The numbers that follow are not calculations or measurements: all are machine-learned estimates of what the specified method would give. Some random noise has been added.

[ML-r2SCAN] The relaxed adhesion energy (work per area to split the interface, minimized over which surface keeps the impurity) for Pt (001) bonded to ZrO2 (001) (tetragonal zirconia type) with 0.38 ML of F in between (remark: not checked against measurements) is 1.3 J m-2.
Checked the ML-HSE06 binding energy (positive if they attract) (between neutral defects) for a vacancy of In next to Re on Ga's site in CuAu-I ordered InGaAs2 (P-4m2, an ordered alloy) and got 0.48 eV.
What does ML-r2SCAN give for the segregation energy (final minus initial energy as the dopant leaves the semiconductor interior for the best interface site) of Ti on SiGe (100) with the Hf_i defect at the interface (remark: an idealized interface)? about -3.7 eV.
Next is a Ru–Y defect pair (Ru(Si)–Y(Ge)) in zinc-blende Si0.5Ge0.5 (atomically ordered alloy), where ML-HSE06 puts the association energy for neutral pair from neutral constituents (positive means attraction) at about 2.11 eV.
With the ML-HSE06 functional, the pairing energy (positive if bound) for neutral pair from neutral constituents for a complex of a selenium-for-oxygen substitution and an yttrium vacancy in cubic Y2O3 (Ia-3, no. 206) works out to 3.6 eV.
For the Cu–Ru complex (Cu_i–Ru_i) in zinc-blende cadmium telluride (F-43m), the binding energy (positive if they attract) (between neutral defects) at the ML-HSE06 level of theory is 0.95 eV.
The ML-r²SCAN+rVV10 value of the work of separation for the Cr (110)/lithium niobate-type LiTaO3 (10-10) stack with S at an areal density of 9.2 nm^-2 between the layers (remark: this method failed a lab check: a work of adhesion's change between two substrates) is 0.5 J m-2.
The value we adopt for the ML-HSE06 binding energy Eb for neutral pair from neutral constituents (isolated defects minus complex) of an Al_i-Ba_Ga pair in GaP is about 3.0 eV.
We consider Cl_{O}–As_{O} in anatase TiO2, for which the ML-HSE06 binding energy for neutral defects (positive = bound) is 2.55 eV.
With exchange and correlation described by ML-HSE06, the binding energy (positive if they attract) (between neutral defects) for Zn at an interstitial site adjacent to a substitutional Pt impurity at the Ga site in gallium antimonide (GaSb) is about 1.10 eV.
Checked the ML-HSE06 pairing energy (neutral pair from neutral constituents, isolated defects minus complex) for the (Zr_i + P_O) complex in C-type scandia and got 4.51 eV.
Here the film-substrate work of separation (including relaxation, with the impurity remaining on the surface where it is more stable) for the Cr (110)/GeO2 (110) (rutile type) interface after the addition of an amount of O equivalent to 1/2 ML (remark: this method failed a lab check: a work of adhesion's change between two substrates) is given by ML-r²SCAN+rVV10 as 1.07 J m-2.
The ML-r2SCAN segregation energy (dopant energy at the best interface site minus that inside the semiconductor) for an extra Cu atom between lattice sites sitting between the ZrSi2 (C49) film and the Si (110) surface (remark: an idealized interface) is -2.0 eV.
We consider the Pd (001)/fluorite-type CdF2 (111) interface after the addition of B at 7.2 atoms per nm² (remark: this method failed a lab check: a work of adhesion's change between two substrates), for which the ML-r²SCAN+rVV10 separation energy per unit area (after relaxation, impurity kept on the side that minimizes the energy) is 0.6 J m-2.
As for a single Ag interstitial attached to a vacant site bordered by one As in substitutional positions in Ge, the attachment energy (one extra neutral interstitial joining a neutral cluster, positive if bound) with ML-HSE06 comes out at 3.4 eV.
ML-HSE06 puts the pairing energy for neutral pair from neutral constituents (> 0 is attractive) for Nb on Si's site next to interstitial F in 3C-SiC (F-43m) at 2.8 eV.
The pairing energy for neutral pair from neutral constituents (positive = bound) that ML-HSE06 assigns to the Mnᵢ–Li_Si pair in zinc-blende SiGe (an ordered alloy) is 2.1 eV.
